These calculated values have been blurred a little, so none is exact.

The approximate r2SCAN with hybrid band edges value of the CBO (Ti1O1.71N0.19 minus InAs) for a-TiO1.71N0.19 on an InAs substrate (remark: a learned potential made the glass; this method failed its lab check) is 1.8 eV.
The electron Schottky barrier for a Fm-3m YP(100)/Cmcm Ta3N5(001) Schottky contact (remark: this method failed a lab check: a barrier's change between two metals on one substrate), according to approximate r2SCAN+rVV10 with HSE06 band edges, is about 0.41 eV.
Approximate r2SCAN+rVV10 with HSE06 band edges | an I4/mmm TiAl3(101)/P-6m2 InSe(0001) Schottky contact (remark: this method failed a lab check: a barrier's change between two metals on one substrate) | electron Schottky barrier | about 0.58 eV
The approximate r2SCAN+rVV10 with HSE06 band edges value of the electron Schottky barrier for the interface between W(110) and Y2O3(110) is about 2.26 eV.
The short answer is that the approximate r2SCAN with hybrid band edges CBO (Ba0.7La0.3O1.15 minus GaN) for a-Ba0.7La0.3O1.15 on a GaN substrate (remark: a learned potential made the glass; this method failed a lab check: barrier for electrons) is about 1.51 eV.
The entry for the In–AlGaN2(0001) interface (remark: this method failed its lab check) records the approximate r2SCAN with HSE06 band edges electron Schottky barrier as about 1.49 eV.
With the approximate r2SCAN+rVV10 with HSE06 band edges functional, the electron Schottky barrier for a Fd-3m LuIr2(111)/Pa-3 MgSe2(100) Schottky contact (remark: this method failed a lab check: a barrier's change between two metals on one substrate) works out to 1.62 eV.
The approximate r2SCAN+rVV10 with HSE06 band edges data give the electron Schottky barrier for the interface between Mo(110) and BaO-terminated BaZrO3(001) (remark: the interface didn't stay intact) as 1.50 eV.
For the CuAl–4H-SiC(0001) interface (remark: this method failed its lab check), the electron Schottky barrier at the approximate r2SCAN with HSE06 band edges level of theory is about 1.37 eV.
Within the approximate r2SCAN with HSE06 band edges approximation, the electron Schottky barrier for CaGe on AlGaAs2(001) (remark: this method failed its lab check) takes the value about 0.28 eV.
If approximate r2SCAN with HSE06 band edges is used for Ni2Si on ZnO(000-1) (remark: this method failed its lab check), the resulting electron Schottky barrier is 0.39 eV.
For the PdTe–6H-SiC(0001) interface (remark: this method failed its lab check), the approximate r2SCAN with HSE06 band edges electron Schottky barrier is about 0.9 eV.
Method: approximate r2SCAN+rVV10 with HSE06 band edges; property: electron Schottky barrier; structure: Fd-3m ZrMo2(100) on Amm2 BaTiO3(010) (remark: this method failed a lab check: a barrier's change between two metals on one substrate); value: about 0.30 eV.
In this work, the electron Schottky barrier for the NiGe–InGaAs2(110) interface (remark: this method failed a lab check: a barrier's change between two contacts on one III–V crystal; this method failed a lab check: a barrier's change between two nitrides or other such compounds on Si or Ge) at the approximate r2SCAN with HSE06 band edges level is 0.06 eV.
The electron Schottky barrier that approximate r2SCAN+rVV10 with HSE06 band edges assigns to a Pm-3m Sc3InN(100)/Fddd Ag2SeO4(001) Schottky contact (remark: this method failed a lab check: a barrier's change between two metals on one substrate) is about 0.58 eV.
With exchange and correlation described by approximate r2SCAN+rVV10 with HSE06 band edges, the electron Schottky barrier for P4/nmm ZrS(001) on Ia-3 Dy2O3(110) (remark: this method failed a lab check: a barrier's change between two metals on one substrate; 4f levels left out) is about 1.18 eV.
